A fitted model's guesses for real and hypothetical materials (not calculations):

Calculations on ZnSrOS [Cmcm] with ML-r2SCAN yield a low-frequency dielectric constant of 15.0.

With ML-HSE06, we obtain for Mg3W2O9 [P21/m] a low-frequency dielectric constant of 6.03.

Calculations on Pb3SnTe4 [Cmmm] with ML-r2SCAN yield a low-frequency dielectric constant of 204.

Calculations on NpRbCs2O5 [Immm] with ML-r2SCAN yield a low-frequency dielectric constant of 11.1.

With ML-r2SCAN, we obtain for ReWCaKO8 [P2/c] a low-frequency dielectric constant of 9.0.

Calculations on SnNa2S3 [C2/m] with ML-HSEsol yield a low-frequency dielectric constant of 12.4.

Calculations on Zn2AlKTeSe3 [C2/m] with ML-r2SCAN+rVV10 yield a low-frequency dielectric constant of 9.7.

Calculations on CdAs2 [C2221] with ML-r2SCAN yield a low-frequency dielectric constant of 16.9.

With ML-r2SCAN, we obtain for MgBa2B6O12 [R-3] a low-frequency dielectric constant of 7.4.

Calculations on Sr4OS3 [Pmn21] with ML-r2SCAN yield a low-frequency dielectric constant of 10.5.

With ML-r2SCAN, we obtain for Zn3As2P4N8O6 [P-3] a low-frequency dielectric constant of 7.5.

Calculations on V3Sc2P3O18 [Fddd] with ML-r2SCAN+U and HSE06 yield a low-frequency dielectric constant of 12.0.

With ML-HSEsol, we obtain for ordered Ba3Sb1.5As0.5 [P21/c] a low-frequency dielectric constant of 16.3.

Calculations on Gd3Si6N11 [P4bm] with ML-r2SCAN yield a low-frequency dielectric constant of 13.8.

With ML-r2SCAN and r2SCAN+rVV10, we obtain for Cs3As [Fm-3m] a low-frequency dielectric constant of 19.5.

With ML-r2SCAN+U and HSE06, we obtain for Ta3Cd4SbO14 [R-3m] a low-frequency dielectric constant of 57.3.

Calculations on Os2Nb3Gd2O13 [Cc] with ML-HSE06 yield a low-frequency dielectric constant of 29.5.

Calculations on ScYGe2O7 [C2] with ML-r2SCAN yield a low-frequency dielectric constant of 11.5.

Calculations on VBaGe3O9 [P-6c2] with ML-r2SCAN yield a low-frequency dielectric constant of 12.0.

Calculations on CaBe2P2 [P-3m1] with ML-r2SCAN yield a low-frequency dielectric constant of 13.6.

With ML-r2SCAN+rVV10, we obtain for AgLiI2 [P3m1] a low-frequency dielectric constant of 5.85.

Calculations on Mo3Sc2O12 [C2/m] with ML-r2SCAN yield a low-frequency dielectric constant of 10.5.

Calculations on Zn7Sr9O21 [R-3m] with ML-r2SCAN+U and HSE06 yield a low-frequency dielectric constant of 15.3.

With ML-r2SCAN and r2SCAN+rVV10, we obtain for CaRbF3 [Pnma] a low-frequency dielectric constant of 7.6.

With ML-PBEsol+U, we obtain for ZrV5Zn6AgO21 [P4/mbm] a low-frequency dielectric constant of 13.8.

With ML-HSE06, we obtain for NaAsTeO6 [P312] a low-frequency dielectric constant of 7.4.

With ML-r2SCAN and r2SCAN+rVV10, we obtain for CsPuTe2 [P-6] a low-frequency dielectric constant of 12.4.

With ML-r2SCAN, we obtain for InNb4Sc3O16 [P1] a low-frequency dielectric constant of 34.1.

With ML-r2SCAN, we obtain for GaCd2CuS4 [I-42m] a low-frequency dielectric constant of 9.7.

With ML-PBE0, we obtain for LuZn3Ti3F21 [C2/c] a low-frequency dielectric constant of 8.4.

With ML-r2SCAN+U and HSE06, we obtain for HfMnO3 [P1] a low-frequency dielectric constant of 18.4.

Calculations on Al2LiO4H [P-3m1] with ML-r2SCAN yield a low-frequency dielectric constant of 10.7.